Machine-learning estimates, not calculations

hexagonal Hf$_3$Al$_3$C$_5$(0001)/rhombohedral MgPSe$_3$(0001) interface by ML-estimated r2SCAN+rVV10 (remark: this method failed a lab check: work of separation) -> work of separation 1.89 J/m²
tetragonal TiAl$_3$(101)/zinc-blende AlSb(110) interface by ML-estimated r2SCAN+rVV10 (remark: this method failed a lab check: work of separation) -> work of separation 1.89 J/m²
B2 TiTc(111)/trigonal Sb$_2$Te(0001) interface by ML-estimated r2SCAN+rVV10 -> work of separation 3.46 J/m²
orthorhombic Pd$_3$B(001)/trigonal Sb$_2$Te(0001) interface by ML-estimated r2SCAN+rVV10 -> work of separation 1.43 J/m²
rhombohedral Ni$_3$Se$_2$(10$\bar{1}$1)/hexagonal Co(0001) interface by ML-estimated r2SCAN+rVV10 -> work of separation 2.25 J/m²
cubic ThN(111)/tetragonal RbAlF$_4$(100) interface by ML-estimated r2SCAN+rVV10 (remark: this method failed a lab check: work of separation) -> work of separation 0.78 J/m²
rhombohedral PdCoO$_2$(0001)/orthorhombic Cu$_2$GeTe$_3$(010) interface by ML-estimated r2SCAN+rVV10 -> work of separation 2.49 J/m²
tetragonal ZrH$_2$(101)/tetragonal MgSiAs$_2$(001) interface by ML-estimated r2SCAN+rVV10 (remark: this method failed a lab check: work of separation) -> work of separation 1.78 J/m²
fluorite-type NiSi$_2$(110)/rhombohedral B$_6$As(01$\bar{1}$2) interface by ML-estimated r2SCAN+rVV10 (remark: this method failed a lab check: work of separation) -> work of separation 2.37 J/m²
Fd-3m La2Zr2O7(110) on I-42d CuGaS2(110) by ML-estimated r2SCAN+rVV10 -> work of separation 0.8 J/m²
CsCl-type YbIn(110)/orthorhombic CaSc$_2$O$_4$(001) interface by ML-estimated r2SCAN+rVV10 (remark: this method failed a lab check: work of separation) -> work of separation 1.38 J/m²
P-6m2 TaN(10-11) on Pnma Pt3Ge2(001) by ML-estimated r2SCAN+rVV10 -> work of separation 3.44 J/m²
Im-3m Cr(100) on I4/mmm VNi3(101) by ML-estimated r2SCAN+rVV10 -> work of separation 4.45 J/m²
P42/mnm TaO2(100) on Pm-3m FeCo(110) by ML-estimated r2SCAN+rVV10 -> work of separation 2.01 J/m²
cubic Laves phase PrPt$_2$(110)/orthorhombic Y$_3$Ge$_4$(001) interface by ML-estimated r2SCAN+rVV10 -> work of separation 2.96 J/m²
tetragonal CuGaSe$_2$(110)/orthorhombic Sr$_2$Ta$_2$O$_7$(010) interface by ML-estimated r2SCAN+rVV10 -> work of separation 0.73 J/m²
P4/mbm Nb3B2(100) on I4/mcm Hf2Si(101) by ML-estimated r2SCAN+rVV10 -> work of separation 4.16 J/m²
Fm-3m Pd(110) on I41/amd Mo2N(100) by ML-estimated r2SCAN+rVV10 -> work of separation 3.55 J/m²
P63mc Ru7B3(11-20) on P21/c Pt5Se4(001) by ML-estimated r2SCAN+rVV10 -> work of separation 2.64 J/m²
L10 NbIr(101)/tetragonal Nb$_5$Te$_4$(110) interface by ML-estimated r2SCAN+rVV10 -> work of separation 2.02 J/m²
Li(110) on ReO3(110) (rhenium trioxide structure) by ML-estimated r2SCAN+rVV10 (remark: this method has passed no lab check, and failed one on pairs that react) -> work of separation 2.55 J/m²
cubic ScPt$_3$(110)/rock-salt InTe(100) interface by ML-estimated r2SCAN+rVV10 -> work of separation 2.32 J/m²
tetragonal TiAl(101)/cubic LaB$_6$(111) interface by ML-estimated r2SCAN+rVV10 -> work of separation 3.42 J/m²
P63/mmc Er(10-11) on Cmcm SrSn(010) by ML-estimated r2SCAN+rVV10 -> work of separation 1.22 J/m²